Estimates for ideal, clean interfaces

crystal, method, remark, separation work [J m⁻²]
tetragonal Ta4N5(100) on tetragonal ZrSiSe(001), surrogate r2SCAN+rVV10, -, 1.22
P4/nmm InBi(001) on P63/mmc Co(10-11), surrogate r2SCAN+rVV10, -, 1.67
cubic K(110) on cubic HoRh(110), surrogate r2SCAN+rVV10, -, 0.82
hexagonal PtSb(10-11) on tetragonal Ba2ZrO4(001), surrogate r2SCAN+rVV10, this method failed a lab check: work of separation, 0.92
cubic TmIn3(100) on orthorhombic HfSi(210), surrogate r2SCAN+rVV10, -, 2.07
cubic Fe4N(111) on hexagonal LiO(0001), surrogate r2SCAN+rVV10, this method failed a lab check: work of separation, 0.81
cubic CoSi(110) on tetragonal Ta5Si3(101), surrogate r2SCAN+rVV10, -, 3.88
cubic NdSb(100) on cubic ScAl3(100), surrogate r2SCAN+rVV10, -, 1.32
tetragonal Zr2Ni(211) on cubic TbMg(100), surrogate r2SCAN+rVV10, -, 2.75
hexagonal YB2(10-10) on cubic SrHg(110), surrogate r2SCAN+rVV10, -, 2.56
cubic ZrW2(100) on cubic VN(100), surrogate r2SCAN+rVV10, -, 3.3
Imm2 Cu2SnTe3(010) on Cmcm NiB(010), surrogate r2SCAN+rVV10, -, 1.16
hexagonal Dy(10-11) on cubic LuPd(110), surrogate r2SCAN+rVV10, -, 2.2
Pnma NiSi(001) on Ibam Ba2ZnAs2(110), surrogate r2SCAN+rVV10, this method failed a lab check: work of separation, 1.29
hexagonal Ti(10-11) on orthorhombic FeAs2(001), surrogate r2SCAN+rVV10, this method failed a lab check: work of separation, 4.46
tetragonal PrOCl(001) on cubic Ge(111), surrogate r2SCAN+rVV10, -, 0.28